compound & case & method & remark & result \\
\hline
face-centered cubic rhodium & dilute Y dopant & ML-DFT-r2SCAN & - & enthalpy of dissolution of the solute from its elemental form -1.12 eV \\
GaSb/In0.4375Al0.5625P0.4375Sb0.5625 on GaSb(001) & - & ML-HSE06+SOC & this method failed a lab check & valence band offset ΔE$_v$ (positive if lower in In$_{0.4375}$Al$_{0.5625}$P$_{0.4375}$Sb$_{0.5625}$) 0.53 eV \\